Rough figures, taken from calculations and perturbed at random

{"compound": "4H-SiC", "system": "N_i-O_i complex", "method": "approximate HSE06", "remark": "N_i–O_i can rearrange into a lower defect; N_i can rearrange into a lower defect", "neutral-state association energy [eV]": 1.03}
{"compound": "wurtzite GaN", "system": "Mg_Ga-P_N complex", "method": "approximate HSE06", "remark": "Mg_Ga–P_N(+5) may not be converged; Mg_Ga–P_N can rearrange into a lower defect", "binding energy for Mg_Ga(0) + P_N(+1) + 4 h⁺ → Mg_Ga–P_N(+5) [eV]": 3.62}